{"formula": "IrPtGa3", "sg": "I4/mcm", "xc": "ML-PBEsol+SOC", "room-temperature resistivity [μΩ cm]": 36.7}
{"formula": "AuCa4Pd", "sg": "Pmn2_1, orthorhombic", "xc": "ML-PBEsol", "room-temperature resistivity [μΩ cm]": 26.9}
{"formula": "HfW2", "sg": "Fd-3m", "xc": "ML-PBEsol+SOC", "room-temperature resistivity [μΩ cm]": 12.1}
{"formula": "Li2MgAl5", "sg": "I4/mmm", "xc": "ML-PBEsol", "room-temperature resistivity [μΩ cm]": 5.8}
{"formula": "Ge4Ir24Mn14O27", "sg": "P31m, trigonal", "xc": "ML-r2SCAN", "room-temperature resistivity [μΩ cm]": 52}
{"formula": "La4ZnSi3", "sg": "Pmm2", "xc": "ML-r2SCAN", "room-temperature resistivity [μΩ cm]": 102}
{"formula": "GeTi", "sg": "P6_3/mmc, hexagonal", "xc": "ML-r2SCAN", "room-temperature resistivity [μΩ cm]": 35.8}
{"formula": "B2Mo11NiScV", "sg": "Pmmm, orthorhombic", "xc": "ML-r2SCAN", "room-temperature resistivity [μΩ cm]": 41.2}